Q: What does ML-r2SCAN with HSE06 band edges give for iron on the molybdenum site in Zr3MoO8 [I-42m] (at the allowed chemical potentials that minimize its formation energy) (remark: further charges may be stable)?
A: The defect formation energy with E_F halfway between the VBM and CBM is 0.83 eV.

Q: What does ML-HSE give for Ni2HfO4 [P4/nmm]?
A: The clamped-ion dielectric permittivity ε(∞) is 4.35.

Q: What does ML-r2SCAN+rVV10 give for P63/mmc Ti2AlC(0001) on R-3m PdCoO2(0001) (remark: this method failed a lab check)?
A: The work of separation W_sep is 6.56 J/m².

Q: What does ML-r²SCAN give for a film of LaIr5 on 6H-SiC(0001)?
A: The interface energy E_int is 0.10 J/m².

Task: estimate the ML-r²SCAN result for Mg2RhAgSb2 [P21/m].
Answer: estimated band-gap energy 0.00 eV

Task: estimate the ML-r2SCAN, quasi-harmonic to first order result for ZrNb2C [Cmmm].
Answer: mean linear thermal expansion coefficient at 300 K from r2SCAN 5.0 ppm/K

Task: estimate the ML-r²SCAN result for a neutral yttrium vacancy defect in Y4Mg25In3Ni5 [P4/mmm] (Y-rich growth conditions).
Answer: defect formation energy 2.36 eV

Task: estimate the ML-HSE result for a (011)-oriented surface of KCaIrH6 [P-1] (from the bulk band edges).
Answer: VBM depth below vacuum 5.44 eV

Task: estimate the ML model of a dielectric-dependent hybrid + SOC result for La0.5Bi0.5Al0.75In0.25O3/PbTiO3 on KNbO3(001) (remark: this method failed a lab check).
Answer: valence band offset of La0.5Bi0.5Al0.75In0.25O3 with respect to PbTiO3 -0.81 eV

Q: What does ML-r²SCAN give for a (10-12)-oriented surface of Zn5Bi [P6/mmm]?
A: The surface energy is 0.43 J/m².

Q: What does ML-r²SCAN give for Nb6ON5 [P-62m]?
A: The intraband plasma energy at the r2SCAN level is 3.06 eV.

Task: estimate the ML-r²SCAN result for MgB8Rh7 [F-43m].
Answer: ΔE_f -0.23 eV per atom